Machine-learning estimates for real and hypothetical materials (not simulated directly)

According to ML-r2SCAN+rVV10, amorphous Cu94Mg6 oxynitride with 83% N (remark: a learned potential made the glass) has an elastic modulus of 67 GPa.
According to ML-DFT (r2SCAN), Sb3Ge7 (Cmmm, No. 65) has a G-modulus of 30.8 GPa.